Approximate values: calculated results with some random noise added.

Here the E$_{bind}$ (positive means attraction) for neutral pair from neutral constituents for Li on Ga's site next to Sn on Ga's site in wurtzite GaN (P63mc) is given by approximate HSE06 as 3.2 eV.
With the approximate r2SCAN functional, the relative energy (Ga site in bulk-like Al$_{0.5}$Ga$_{0.5}$As vs. main interface site) for the Mn-for-Al or Mn-for-Ga substitution at the heterointerface of Al$_{0.5}$Ga$_{0.5}$As on (001)-oriented GaAs (incorporated dose: 1.56x10^14 at/cm2) works out to 0.0 eV.
The approximate r2SCAN prediction for the E$_{a}$ for diffusion of diffusion of the Co$_\text{Cu}$-V$_\text{Cu}$ complex in fcc copper (Fm$\bar{3}$m) is about 1.7 eV.
When the Mg-for-Al or Mg-for-In substitution at the heterointerface of In$_{0.5}$Al$_{0.5}$As on (001)-oriented InP (incorporated dose: 1.43x10^14 at/cm2) is treated with approximate r2SCAN, the dopant energy at the interface relative to that in bulk In$_{0.5}$Al$_{0.5}$As is 0.0 eV.
